Estimates for ideal, clean interfaces

## Pnma Pt2Ge3(100) on I-42d AgInSe2(101)
ML-estimated r2SCAN+rVV10 results
remark: this method failed a lab check: work of separation
ideal work of separation: 1.4 J/m2

## TbZn(100) (Pm-3m)/Pd3Te2(010) (Cmcm) stack
ML-estimated r2SCAN+rVV10 results
ideal work of separation: 3.3 J/m2

## Re(0001)/V-terminated aluminium diboride-type VB2(0001)
ML-estimated r2SCAN+rVV10 results
remark: this method has passed no lab check, and failed one on pairs that react
ideal work of separation: 5.8 J/m2

## NaI(100) (Fm-3m)/BaSe3(001) (P-42_1m) stack
ML-estimated r2SCAN+rVV10 results
ideal work of separation: 0.2 J/m2